These notes report only estimates from a machine-learned model of what the named methods would give, not calculations or measurements. Some random noise has been added.

This section concerns a single Ce vacancy immediately neighbouring La at a site normally held by Ce in CeO2 (remark: all defects neutral), whose defect-defect binding energy in surrogate HSE06 is about -0.5 eV.
Within surrogate HSE06, the total binding energy (neutral cluster relative to all its separate neutral parts, positive if bound) for a vacancy with one Bi and two Be on neighbouring lattice sites in silicon comes to about 5.5 eV.
We consider an interstitial Ta atom at the interface between HfGe and Si(110) (remark: an idealized interface), for which the surrogate r2SCAN best-site segregation energy is -3.4 eV.
Here the binding energy for the 1NN complex of a vacancy left by a missing S atom with the N_i defect in WS2 (P63/mmc) (remark: all defects neutral) is given by surrogate HSE06 as 3.5 eV.
When an extra Fe atom between lattice sites adjacent to one S atom in place of a host As atom in zinc-blende AlAs is treated with surrogate HSE06, the neutral-pair binding energy (positive when the pair is more stable than its separate neutral parts) is about 0.76 eV.
When a single Na atom replacing Te paired with Ge on the Te sublattice at nearest-neighbour distance in monolayer MoTe2 is treated with surrogate HSE06, the complex binding energy (sum of the two neutral formation energies minus that of the neutral pair) is 0.8 eV.
When CuAu(101)/TaN(110) (rock salt structure) with a sheet density of 6.1e14 H atoms per cm² between film and substrate (remark: this method has passed no lab check, and failed one on pairs that react) is treated with surrogate r2SCAN+rVV10, the work of separation (relaxed, with the impurity staying on whichever surface gives the lower energy) is 1.33 J/m².
Next is the H_O substitutional defect as a nearest neighbour of F occupying one O site in In2O3, where surrogate HSE06 puts the binding energy (energy released when two neutral defects form a neutral pair) at 0.46 eV.
At the surrogate HSE06 level, the incremental interstitial binding energy for an extra Cl atom between lattice sites bound to a complex of one vacancy and one Sb on adjoining lattice sites in Si (Fd-3m) (remark: all defects neutral) is 3.8 eV.
In the case of Au(001) on Ru-ended caesium chloride-type RuSi(111) with B impurities at 2.6e14 cm⁻² where the two meet (remark: not checked against measurements), the work of separation after relaxation from surrogate r2SCAN is 2.1 J/m2.
Within surrogate HSE06, the binding energy (drop in energy from two distant neutral defects to one neutral pair) for the H adatom paired with one F atom in place of a host S atom at nearest-neighbour distance in monolayer WS2 comes to about 1.26 eV.
The neutral binding energy (referenced to the two isolated neutral defects, positive if pairing is favoured) for S on the C sublattice and the Zr interstitial on neighbouring sites in SiC (F-43m), according to surrogate HSE06, is 0.1 eV.
What does surrogate HSE06 give for the total binding energy (fully separated minus clustered, neutral charge states throughout) of a cluster of two N and one B substituted next to a vacancy in germanium? 3.36 eV.
Here the relaxed film-substrate work of separation for a film of Al(111) on tetragonal zirconia-type HfO2(101) with 8.9 atoms of N per square nanometre at the interface (remark: not checked against measurements) is given by surrogate r2SCAN as 2.51 J/m².
With surrogate HSE06, the pair dissociation energy (energy needed to split the neutral pair into isolated neutral defects) for an extra Ru atom between lattice sites directly beside a single Ti interstitial in Ge (Fd-3m) is about 1.8 eV.
The surrogate r2SCAN+rVV10 data give the separation energy per unit area (after relaxation, impurity kept on the side that minimizes the energy) for the interface between Sn(100) and Sc-ended aluminium diboride-type ScB2(0001) containing Mg impurities at 1.2e15 cm⁻² (remark: this method has passed no lab check, and failed one on pairs that react) as about 1.6 J/m2.
In surrogate r2SCAN, the work of adhesion (energy per area to part the interface into relaxed surfaces, leaving the impurity where the energy is lower) associated with a film of Li(110) on Nb-ended aluminium diboride-type NbB2(0001) with F at 4.8 atoms per nm² at the interface (remark: not checked against measurements) is about 1.4 J/m2.
